Surrogate-model predictions

Within estimated HSE06, Hf on Be's site next to a vacancy of O in wurtzite BeO (P63mc) is found to have a binding energy (positive if they attract) (Hf_Be(+2) + v_O(+2) → Hf_Be–v_O(+4)) of -1.95 eV. A pair made of the beryllium interstitial and the hydrogen interstitial in germanium-I was studied in estimated HSE06, where its binding energy (positive if they attract) (Fermi level at mid-gap) equals 1.73 eV. Within ML-HSE06, a pair made of tin incorporated on the silicon sublattice and an oxygen vacancy in tetragonal HfSiO₄ (hafnium silicate) (I4₁/amd, #141) is found to have a binding energy (positive if they attract) (Fermi level at the conduction band's bottom) of -0.21 eV. Within ML-predicted HSE06, a pair made of a carbon substitutional and a palladium substitutional in diamond cubic silicon is found to have a binding energy (positive if they attract) (Fermi level at the conduction band's bottom) of 0.52 eV.